Surrogate-model predictions

According to estimated HSE06 hybrid DFT, P on O's site next to interstitial O in monoclinic HfO2 (P21/c) (remark: shallow levels aren't counted) has an Ec − ε(-/3-) of 2.16 eV.
According to ML-HSE06 hybrid DFT, a Ge_Ga-Co_i pair in GaN (remark: shallow levels aren't counted) has an Ec − ε(3+/2+) of 2.45 eV.
At the ML-HSE06 hybrid DFT level, a Ca_Zr-Be_i pair in HfZrO4 (Pc, #7) (ordered alloy) (remark: shallow levels aren't counted) shows an Ec − ε(2-/4-) of 0.02 eV.
At the estimated HSE06 hybrid DFT level, a Hf_Ga-Mn_i pair in beta-Ga2O3 (C2/m, #12) (remark: shallow levels aren't counted) shows an Ec − ε(3+/2+) of 1.98 eV.